Task: estimate the ML-r2SCAN result for the (02-21) RhSCl surface (R3m, rhombohedral).
Answer: ionization potential 6.0 eV

Task: estimate the ML-r2SCAN result for Ag2SnSe2S (Cmc2_1, orthorhombic).
Answer: shear modulus 12 GPa

Task: estimate the ML-r²SCAN+rVV10 with HSE06 band edges result for the Pd(111)/monolayer MoS2 contact (remark: this method failed a lab check).
Answer: Schottky barrier Φn 0.9 eV

Task: estimate the ML-r2SCAN result for WMo2Tc3Al (P4_2/mmc, tetragonal).
Answer: shear modulus 122 GPa

Q: What does ML-r²SCAN+rVV10 give for AgGaTeS (Cc)?
A: The incompressibility is 58 GPa.

Task: estimate the ML-r²SCAN with HSE06 band edges result for the Zr5Si3–ZnO(10-10) interface (remark: this method failed a lab check).
Answer: Schottky barrier Φn -0.2 eV

Task: estimate the ML-r2SCAN result for a neutral N-site vacancy (VN) in Sc2InN (R-3m, rhombohedral) (nitrogen chemical potential at its upper limit).
Answer: energy of formation 5.1 eV

Q: What does ML-HSE06 give for Y6PtCl10 (P-1)?
A: The estimated band gap Eg is 1.0 eV.

Q: What does ML-r2SCAN give for TlNbOAt4 (C2, monoclinic)?
A: The ion-clamped dielectric constant (r²SCAN) is 8.

Q: What does ML-r²SCAN with hybrid band edges give for 3C-SiC with a Hf0.6Nb0.4O2.2 overlayer (remark: a learned potential made the glass; this method failed a lab check)?
A: The conduction band offset (CBO, Hf0.6Nb0.4O2.2 relative to 3C-SiC) is 1.3 eV.

Task: estimate the ML-r²SCAN+rVV10 result for amorphous 87SnO2–13Ga2O3 (mol%) (remark: a learned potential made the glass).
Answer: Young's modulus E 131 GPa

Task: estimate the ML-r²SCAN and r²SCAN+rVV10 result for CsKS (Pnma, orthorhombic).
Answer: electronic dielectric constant 3.5

Q: What does ML-r²SCAN with HSE06 band edges give for a substitutional Li impurity at the Be site (LiBe) in beryllium sulphide (F-43m, cubic) (remark: further charges may be stable)?
A: The acceptor ionization energy (0/1-) is 0.8 eV.

Task: estimate the ML-r²SCAN with hybrid band edges result for GaN with a Hf0.9Be0.1O1.9 overlayer (remark: a learned potential made the glass; this method failed a lab check).
Answer: conduction band offset (CBO, Hf0.9Be0.1O1.9 relative to GaN) 1.9 eV

Q: What does ML-r2SCAN give for an isolated Ba solute atom in tin (Fd-3m, cubic)?
A: The dissolution energy from the elemental solute is 0.0 eV.

Q: What does ML-r2SCAN give for the (001) Cs2PdIrO4 surface (Amm2, orthorhombic)?
A: The E_ads(S) from r2SCAN is 0.1 eV.